Ba7PtBi6O18 [R-3, No. 148] by ML-r2SCAN + spin-orbit coupling → r2SCAN band gap with spin-orbit coupling 1.89 eV
ordered K0.5Na0.5Se [P-62m, No. 189] by ML-r2SCAN + spin-orbit coupling → r2SCAN band gap with spin-orbit coupling 0.78 eV